Machine-learning estimates for known or invented materials (not simulated directly)

ML-r2SCAN run on MgCdZn2As4 [P21], (001) surface finished: surface energy = 0.52 J/m²
ML-r²SCAN+rVV10 with HSE06 band edges run on Ru(10-11)/1L WS2 junction (remark: this method failed a lab check) finished: electron barrier = 0.87 eV
an ML model of a dielectric-dependent hybrid + SOC run on LaInO3/LaYO3 interface grown on BaSn0.5Ge0.5O3(001) (remark: this method failed a lab check) finished: hole barrier from the first layer into the second = 0.21 eV
ML-r²SCAN with HSE06's shift run on amorphous B82La18 oxide (remark: a learned potential made the glass; this method failed a lab check) finished: predicted Tauc gap = 6.79 eV
ML-HSE06 run on potassium acid fluoride [P6422], (0001) surface, from the bulk band edges finished: ionization potential = 9.12 eV
ML-r²SCAN with HSE06's shift run on amorphous As19Bi70S11 (remark: a learned potential made the glass; this method failed a lab check) finished: predicted Tauc gap = 0.69 eV
ML-r²SCAN+rVV10 run on Au3VO7 [P-1] finished: shear modulus = 20.7 GPa
ML-HSE06 + SOC run on GaSb/Al0.4375In0.5625As interface grown on InP(110) (remark: this method failed a lab check) finished: hole barrier from the first layer into the second = 1.13 eV
ML-r²SCAN+rVV10 run on Mg2Sn(111)/Zr2N2S(10-10) stack (remark: this method failed a lab check) finished: work of separation = 0.82 J/m²
ML-r²SCAN+rVV10 run on Ba2TeBi3 [Pmm2] finished: plasma frequency = 3.48 eV
ML-r2SCAN run on SrPdGaAl [R3m], (10-11) surface finished: surface energy = 1.00 J/m²
ML-r²SCAN+rVV10 run on Sc6Si10O29 [P-1], (101) surface finished: surface energy = 1.21 J/m²
ML-G0W0 with spin-orbit coupling run on NaErAsP3O12 [R-3] (remark: 4f levels left out) finished: predicted band gap = 7.31 eV
ML-r2SCAN run on Ti3GaC4 [P-31m] finished: plasma frequency = 3.74 eV
ML-r²SCAN+rVV10 with HSE06 band edges run on Rh2P(110)/monoclinic Al2O3(100) stack (remark: this method failed a lab check) finished: electron barrier = 2.93 eV
ML-r2SCAN run on CsAu3Se2 [P-3m1] finished: electronic permittivity by r2SCAN = 5.85
ML-HSE06 run on SrNi2As2 [I4/mmm] finished: predicted band gap = 0.00 eV
ML-r2SCAN run on Sr2Ca3Pd2 [C2/m] finished: plasma frequency = 2.76 eV
ML-r²SCAN+rVV10 run on BaSc2Se4 [P2/m], (001) surface finished: ionization potential = 2.34 eV
ML-r²SCAN+rVV10 with HSE06 band edges run on ferroelectric orthorhombic HfO2(100)/cubic HfO2(110) junction finished: valence offset (film less substrate) = -0.45 eV
ML-r2SCAN run on Ni8Rh2Sn [I-42d], neutral Sn vacancy defect, μ_Sn at the Sn-rich limit finished: defect formation energy = 2.46 eV
ML-r²SCAN with HSE06's shift run on amorphous Sb34Si25Te41 (remark: a learned potential made the glass; this method failed a lab check) finished: predicted Tauc gap = 0.64 eV
ML-r2SCAN run on La2GeB2O8 [Pbcn], (001) surface, from the bulk band edges finished: ionization potential = 6.73 eV
ML-HSE06 run on Sr4YAlV2Ru4O20 [P-1] finished: predicted band gap = 1.47 eV